Machine-learning estimates (not first-principles results).

[ML-DFT-HSE06] AuCl2Cs2Fr (space group P42): estimated least direct gap with spin-orbit coupling = 3.81 eV